According to ML-r2SCAN, W6Al6C in Fd-3m has an elastic constant (C44) of 134.1 GPa.
According to ML-r2SCAN, Nb6VAl2 in P-62m has an elastic constant (C44) of 65.8 GPa.
According to ML-r2SCAN, Ac4Sc6Pd40Se5 in P4/mmm has an elastic constant (C44) of 44.8 GPa.
At the ML-r2SCAN level, MoCrCo12 in P21/m shows an elastic constant (C44) of 112.7 GPa.
At the ML-r2SCAN level, Zr8Ta12Mo5 in I4/m shows an elastic constant (C44) of 49.4 GPa.
According to ML-r2SCAN+rVV10, Ba2InBiAs in P21/m has an elastic constant (C44) of 14.9 GPa.
At the ML-r2SCAN level, Mg5Si in Amm2 shows an elastic constant (C44) of 18.5 GPa.
At the ML-r2SCAN level, Y4Lu3Ta2Ni27 in I-4 shows an elastic constant (C44) of 69.6 GPa.
According to ML-r2SCAN, ZrNi9Zn2 in P4/mmm has an elastic constant (C44) of 121.9 GPa.
At the ML-r2SCAN level, Li5NbO5 in C2/m shows an elastic constant (C44) of 70.9 GPa.
At the ML-r2SCAN+U level, Al2CrCl4 in C2/c shows an elastic constant (C44) of 10.1 GPa.
At the ML-r2SCAN level, CaZrZn8 in P4mm shows an elastic constant (C44) of 45.5 GPa.
At the ML-r2SCAN level, BaLaGe6 in P-6m2 shows an elastic constant (C44) of 27.9 GPa.
According to ML-r2SCAN, ordered MgGa0.5Al2.5 in Pbam has an elastic constant (C44) of 35.6 GPa.
According to ML-r2SCAN+rVV10, Ga3Ni4Sb5Se12 in F222 has an elastic constant (C44) of 22.2 GPa.
According to ML-r2SCAN, Au2InSi2 in P63/mmc has an elastic constant (C44) of 32.5 GPa.